{"formula": "ZrRu2/InAlAs2(110)", "xc": "ML-r²SCAN", "interface energy [J/m²]": 0.46}
{"formula": "Ca5Ge3/c-BN(001)", "xc": "ML-r²SCAN", "interface energy [J/m²]": 3.30}
{"formula": "NbIr3/CdSe(10-10)", "xc": "ML-r²SCAN", "interface energy [J/m²]": 1.53}
{"formula": "LaGa2/AlGaAs2(110)", "xc": "ML-r²SCAN", "interface energy [J/m²]": 0.31}
{"formula": "VNi3/BP(001)", "xc": "ML-r²SCAN", "interface energy [J/m²]": 1.27}
{"formula": "PtGe2/SiGe(110)", "xc": "ML-r²SCAN", "interface energy [J/m²]": 0.72}
{"formula": "TaV2/SiGe(001)", "xc": "ML-r²SCAN", "interface energy [J/m²]": 0.25}
{"formula": "YB12/Si(111)", "xc": "ML-r²SCAN", "interface energy [J/m²]": 1.40}